Surrogate-model predictions

| compound | functional | remark | separation work [J m-2] |
|---|---|---|---|
| P-6m2 ZrTe (10-11) on top of Pm-3m SmRh (110) | ML-predicted r²SCAN+rVV10 | - | 2.45 |
| Pm-3m NbO (100) on top of R-3m CuAlO<sub>2</sub> (01-12) | ML-predicted r²SCAN+rVV10 | this method failed a lab check: work of separation | 2.06 |
| Im-3m Fe (110) on top of Fddd Ag<sub>2</sub>SeO<sub>4</sub> (001) | ML-predicted r²SCAN+rVV10 | this method failed a lab check: work of separation | 3.12 |
| P6<sub>3</sub>/mmc Cr<sub>2</sub>AlC (10-10) on top of P2<sub>1</sub>/c NdSe<sub>2</sub> (100) | ML-predicted r²SCAN+rVV10 | this method failed a lab check: work of separation | 1.02 |
| Pm-3m ScPd<sub>3</sub> (111) on top of Pmmn Cu<sub>3</sub>Al (001) | ML-predicted r²SCAN+rVV10 | - | 3.36 |
| R-3m NiBr<sub>2</sub> (0001) on top of P6<sub>3</sub>mc ZnO (0001)B | ML-predicted r²SCAN+rVV10 | - | 0.47 |
| Fm-3m DyH<sub>2</sub> (111) on top of P6<sub>3</sub>/mmc Zr<sub>2</sub>InN (0001) | ML-predicted r²SCAN+rVV10 | - | 2.27 |
| Fd-3m NdPt<sub>2</sub> (110) on top of Cmcm Hf<sub>3</sub>AlN (010) | ML-predicted r²SCAN+rVV10 | - | 4.26 |
| Cmcm Zr3AlN(021) on Cmcm VB(010) | ML-predicted r²SCAN+rVV10 | - | 4.64 |
| Im-3m Fe(100) on Cmcm Hf3AlN(021) | ML-predicted r²SCAN+rVV10 | - | 4.81 |
| P-43m Cu<sub>3</sub>TaSe<sub>4</sub> (100) on top of I-42m Cu<sub>2</sub>CdGeSe<sub>4</sub> (001) | ML-predicted r²SCAN+rVV10 | - | 0.78 |
| Cmcm Fe<sub>3</sub>Al<sub>2</sub>Si<sub>4</sub> (010) on top of F-43m InP (110) | ML-predicted r²SCAN+rVV10 | this method failed a lab check: work of separation | 1.68 |